Estimated by a model fitted to DFT

cubic TiRu(100)/cubic SrS(100) by estimated r²SCAN+rVV10 (remark: this method failed a lab check: work of separation) -> work of separation W_sep 1.6 J/m²
tetragonal MgF2(110)/monoclinic SrBi2O4(100) by estimated r²SCAN+rVV10 -> work of separation W_sep 0.3 J/m²
KCl(001) (rock salt type)–Co(0001) interface by estimated r²SCAN+rVV10 (remark: this method failed a lab check: a work of adhesion's change between two substrates) -> work of separation W_sep 0.5 J/m²
MgCu2-type ZrW2(100)/cubic VN(100) by estimated r²SCAN+rVV10 -> work of separation W_sep 3.3 J/m²
GeO2(101) (rutile structure)–Ni(111) interface by estimated r²SCAN+rVV10 (remark: this method failed a lab check: a work of adhesion's change between two substrates) -> work of separation W_sep 1.9 J/m²
face-centered cubic Pt(100)/tetragonal CuAu(101) by estimated r²SCAN+rVV10 -> work of separation W_sep 3.5 J/m²
Ibam Ti6Ge5(110) on Fm-3m Ir(111) by estimated r²SCAN+rVV10 -> work of separation W_sep 5.3 J/m²
rhombohedral Bi2Te3(0001)/antifluorite Na2O(111) by estimated r²SCAN+rVV10 -> work of separation W_sep 0.3 J/m²
full-Heusler Co2FeAl(100)/tetragonal Cu2CdSnS4(001) by estimated r²SCAN+rVV10 (remark: this method failed a lab check: work of separation) -> work of separation W_sep 2.4 J/m²
tetragonal Sr2Nb5O9(001)/orthorhombic PtGeSe(010) by estimated r²SCAN+rVV10 (remark: this method failed a lab check: work of separation) -> work of separation W_sep 1.5 J/m²
Fm-3m Pd(111) on R-3m SrNiF6(11-20) by estimated r²SCAN+rVV10 (remark: this method failed a lab check: work of separation) -> work of separation W_sep 1.3 J/m²
ε-Cu15Si4(110)/cubic InSb(110) by estimated r²SCAN+rVV10 (remark: this method failed a lab check: work of separation) -> work of separation W_sep 1.6 J/m²
hexagonal TiSe(10-10)/tetragonal BaS3(001) by estimated r²SCAN+rVV10 (remark: this method failed a lab check: work of separation) -> work of separation W_sep 1.7 J/m²
TiSi2(001) (Fddd)/cubic CaS(100) by estimated r²SCAN+rVV10 (remark: this method failed a lab check: work of separation) -> work of separation W_sep 1 J/m²
B-terminated MgB2(0001) (aluminium diboride type)–Sr(001) interface by estimated r²SCAN+rVV10 (remark: this method has passed no lab check, and failed one on pairs that react) -> work of separation W_sep 2.7 J/m²
tetragonal Ir3Si(001)/hexagonal Dy(0001) by estimated r²SCAN+rVV10 -> work of separation W_sep 4.9 J/m²
Fm-3m Al(100) on I41/amd Mg2NF(001) by estimated r²SCAN+rVV10 (remark: this method failed a lab check: work of separation) -> work of separation W_sep 1.5 J/m²
cubic FeRh(100)/hexagonal BaAg5(0001) by estimated r²SCAN+rVV10 -> work of separation W_sep 2.5 J/m²
rhombohedral NiS(02-21)/cubic Ba3SnO(110) by estimated r²SCAN+rVV10 -> work of separation W_sep 1.5 J/m²
NiSi2(110) (fluorite type)–K(110) interface by estimated r²SCAN+rVV10 (remark: this method has passed no lab check, and failed one on pairs that react) -> work of separation W_sep 1.1 J/m²
Pm-3m Ti3AlN(100) on Fm-3m Na2Se(111) by estimated r²SCAN+rVV10 (remark: this method failed a lab check: work of separation) -> work of separation W_sep 0.6 J/m²
orthorhombic TiGe2(010)/hexagonal Ti2InN(0001) by estimated r²SCAN+rVV10 -> work of separation W_sep 3.7 J/m²
hexagonal HfB2(10-11)/MAX-phase Ti2GaN(0001) by estimated r²SCAN+rVV10 -> work of separation W_sep 4.4 J/m²
Ti5Si3(10−10) (Mn5Si3 type)–La(111) interface by estimated r²SCAN+rVV10 (remark: this method has passed no lab check, and failed one on pairs that react) -> work of separation W_sep 2.7 J/m²
cubic VH2(110)/cubic PbSe(100) by estimated r²SCAN+rVV10 (remark: this method failed a lab check: work of separation) -> work of separation W_sep 1.1 J/m²
P6/mmm TiB2(0001) on I41/amd NbBO4(100) by estimated r²SCAN+rVV10 (remark: this method failed a lab check: work of separation) -> work of separation W_sep 3.8 J/m²
corundum-type Mg4Nb2O9(0001)/rhombohedral RbLaSe2(0001) by estimated r²SCAN+rVV10 -> work of separation W_sep 0.7 J/m²
cubic HfRu(100)/cubic PbSe(111) by estimated r²SCAN+rVV10 (remark: this method failed a lab check: work of separation) -> work of separation W_sep 2.6 J/m²
hexagonal MoC(10-10)/tetragonal KrF2(101) by estimated r²SCAN+rVV10 (remark: this method failed a lab check: work of separation) -> work of separation W_sep 2.3 J/m²
face-centered cubic Rh(110)/tetragonal Fe2B(101) by estimated r²SCAN+rVV10 -> work of separation W_sep 4.3 J/m²
orthorhombic AlGaN2(100) [wurtzite (11-20)]/orthorhombic TlF(100) by estimated r²SCAN+rVV10 -> work of separation W_sep 0.6 J/m²
MoO3(100) (molybdite type)–Pt3Sn(111) interface by estimated r²SCAN+rVV10 (remark: this method failed a lab check: a work of adhesion's change between two substrates) -> work of separation W_sep 0.7 J/m²